Estimates from a network trained on simulations for known or invented materials (not simulated directly)

* Pd3Si on amorphous HfO2: ML-DFT (r2SCAN) (remark: a learned potential made the glass) unrelaxed W_sep 1.03 J/m²
* LuTb2 [Fd-3m]: ML-DFT (PBEsol) modulus of elasticity in shear 25.9 GPa
* KLi4Ti6B18 [P6/mmm]: ML-DFT (r2SCAN) bulk elastic modulus 94 GPa
* amorphous S-As-Ga (16 at.% As and 14 at.% Ga, balance S): ML-r2SCAN+rVV10 (remark: a learned potential made the glass) Young's modulus 18.2 GPa